Estimates for ideal, clean interfaces

| Formula | Functional | Remark | Work of separation [J/m²] |
|---|---|---|---|
| Cu3Au-type NbIr3(111) with a CsCl-type TbMg(111) overlayer | ML-r2SCAN+rVV10 | - | 3.68 |
| interface between Pt(111) and TiO2-ended BaTiO3(001) | ML-r2SCAN+rVV10 | this method failed a lab check: a work of adhesion's change between two substrates | 1.36 |
| cubic ScS(100) with a cubic ZrRu(110) overlayer | ML-r2SCAN+rVV10 | - | 2 |
| Pm-3m LaPd3(100) on Fm-3m CdF2(110) | ML-r2SCAN+rVV10 | this method failed a lab check: work of separation | 2 |
| β-BaCu4S3(010) with an orthorhombic Nb2C(100) overlayer | ML-r2SCAN+rVV10 | this method failed a lab check: work of separation | 2.06 |
| Pm-3m Ni3Ge(110) on P4/mmm FeNi(101) | ML-r2SCAN+rVV10 | - | 4.26 |
| P63/mmc PdTe(10-10) on P63/mmc V2AlC(0001) | ML-r2SCAN+rVV10 | - | 3.29 |
| zircon-type HfSiO4(110) with a monoclinic YTaO4(010) overlayer | ML-r2SCAN+rVV10 | - | 1.41 |
| hexagonal AlN(10-10) with a trigonal NiTe2(0001) overlayer | ML-r2SCAN+rVV10 | this method failed a lab check: work of separation | 0.73 |
| tetragonal MoSi2(110) with a hexagonal Ta2AlC(0001) overlayer | ML-r2SCAN+rVV10 | - | 5.04 |
| cubic ZnTe(100) with a B2 SmRh(100) overlayer | ML-r2SCAN+rVV10 | this method failed a lab check: work of separation | 2.04 |
| cubic HfN(100) with a hexagonal BaAg5(10-10) overlayer | ML-r2SCAN+rVV10 | - | 1.62 |
| orthorhombic LaRh(001) with a tetragonal Sn(101) overlayer | ML-r2SCAN+rVV10 | - | 2.24 |
| Pnma ZrPtGe(001) on P63/mmc Tm(0001) | ML-r2SCAN+rVV10 | - | 3.71 |
| orthorhombic La2TiO5(001) with a chalcopyrite MgGeP2(110) overlayer | ML-r2SCAN+rVV10 | - | 1.5 |
| orthorhombic Sr3GeO(100) with an InSe(0001) [P6_3/mmc] overlayer | ML-r2SCAN+rVV10 | - | 0.78 |